1. P-31m BaSb2O6(10-11) on P63mc CdSe(10-10): ML-r2SCAN+rVV10 with HSE06 band edges valence band offset Ev(film) − Ev(substrate) -2.54 eV
2. amorphous Si55B45 oxynitride with 52% N: ML-r2SCAN+rVV10 (remark: a learned potential made the glass) formation energy per atom (E_form) -1.76 eV atom⁻¹
3. O impurity in Rh at T = 450 K: ML-r2SCAN meta-GGA grain boundary segregation free energy -1.21 eV
4. NiHfSb [P63/mmc], Sb/Ni site exchange, charge: 0: ML-r2SCAN meta-GGA total energy change on exchanging the positions of two nearby atoms 3.27 eV
5. Li2Sn(BO3)2 [R-3]: ML-HSE06 hybrid DFT estimated energy band gap 5.78 eV
6. YMgAlRh2 [I4/mmm]: ML-r2SCAN meta-GGA estimated energy band gap 0.00 eV
7. AgAlTe2 [I-42d], I on Te's site: ML-r2SCAN+rVV10 with HSE06 band edges (remark: further charges may be stable) E(+/0) - E_VBM 1.73 eV
8. RbMnF3(100) on a NbP(001) substrate: ML-r2SCAN+rVV10 (remark: this method failed a lab check) ideal work of separation (W_sep) 1.90 J/m^2